plutonium(III) oxybromide [P4/nmm] was studied in ML-HSE06 hybrid DFT, where its optical polarizability equals 8.3 Å³ per formula unit.
Within ML-HSE06 hybrid DFT, AgGaI4 [I-4] is found to have an optical polarizability of 29.5 Å³ per formula unit.
CsSc7Tl7Cu7Se25 [P213] was studied in ML-r2SCAN and r2SCAN+rVV10, where its optical polarizability equals 85 Å³ per formula unit.
Within ML-HSE06 hybrid DFT, BaZr(NbO4)2 [P-3m1] is found to have an optical polarizability of 21.9 Å³ per formula unit.
Within ML-r2SCAN and r2SCAN+rVV10, Ba3AlP3 [Cmce] is found to have an optical polarizability of 35.9 Å³ per formula unit.
Within ML-r2SCAN+U, BiCoSeO6 [P-31c] is found to have an optical polarizability of 15.1 Å³ per formula unit.
Bi2Cu(SeO3)4 [P21/c] was studied in ML-HSE06 hybrid DFT, where its optical polarizability equals 33.8 Å³ per formula unit.
Within ML-HSE06 hybrid DFT, Ge4H8MnRb2O6 [C2/c] is found to have an optical polarizability of 27.1 Å³ per formula unit.
Within ML-r2SCAN and PBEsol+U, Zn4GeS5 [Cm] is found to have an optical polarizability of 33.2 Å³ per formula unit.
C10H11NO2 [P-1] was studied in ML-HSE06 hybrid DFT, where its optical polarizability equals 18.6 Å³ per formula unit.
Within ML-HSE06 hybrid DFT, Sr4Al6WSe16 [I-43m] is found to have an optical polarizability of 85 Å³ per formula unit.
Within ML-r2SCAN+U and HSE06, ZrVO4 [C2/m] is found to have an optical polarizability of 10.1 Å³ per formula unit.
BaMgOS [Cmcm] was studied in ML-r2SCAN and HSE06, where its optical polarizability equals 9.6 Å³ per formula unit.
Sc7NTe12 [R-3] was studied in ML-HSE06 hybrid DFT, where its optical polarizability equals 85 Å³ per formula unit.
Within ML-r2SCAN meta-GGA, NGeTe [Pca21] is found to have an optical polarizability of 13.3 Å³ per formula unit.
AgDyS2 [R3c] was studied in ML-HSE06 hybrid DFT, where its optical polarizability equals 13.5 Å³ per formula unit.
Within ML-r2SCAN meta-GGA, Rb3SrNb2FeO9 [P-1] is found to have an optical polarizability of 29.7 Å³ per formula unit.
BaNi(SeO4)2 [R-3] was studied in ML-r2SCAN+U and HSE06, where its optical polarizability equals 15.8 Å³ per formula unit.
SrScGaGeO6 [P21/c] was studied in ML-r2SCAN meta-GGA, where its optical polarizability equals 14.0 Å³ per formula unit.
RbDyMo2O8 [P2/c] was studied in ML-HSE06 hybrid DFT, where its optical polarizability equals 19.0 Å³ per formula unit.
GdAuO3 [Pnma] was studied in ML-r2SCAN meta-GGA, where its optical polarizability equals 10.0 Å³ per formula unit.
CdGe2S5 [P-1] was studied in ML-r2SCAN meta-GGA, where its optical polarizability equals 27.2 Å³ per formula unit.
Within ML-HSE06 hybrid DFT, Gd3AuO6 [Cmc21] is found to have an optical polarizability of 18.4 Å³ per formula unit.
ScSiTe3 [P-1] was studied in ML-r2SCAN and r2SCAN+rVV10, where its optical polarizability equals 27.4 Å³ per formula unit.